Neural-network predictions for possibly hypothetical materials (not simulated directly).

ML-DFT-r2SCAN gives melt-quenched amorphous Te<sub>0.48</sub>Se<sub>0.48</sub>Mg<sub>0.04</sub> (remark: a learned potential made the glass) a static k value of 24.3.

ML-DFT-r2SCAN gives melt-quenched amorphous aluminum zirconium silicon oxynitride (Zr/(Al+Zr+Si) = 0.33, Si/(Al+Zr+Si) = 0.31, N/(N+O) = 0.47) (remark: a learned potential made the glass) a static k value of 14.3.

ML-DFT-r2SCAN predicts that melt-quenched amorphous B<sub>0.54</sub>N<sub>0.28</sub>C<sub>0.18</sub> (1.925 g/cc) (remark: a learned potential made the glass) has a static k value of 7.6.

ML-DFT-r2SCAN predicts that melt-quenched amorphous lanthanum phosphorus oxynitride (P/(La+P) = 0.34, N/(N+O) = 0.25) (remark: a learned potential made the glass) has a static k value of 19.8.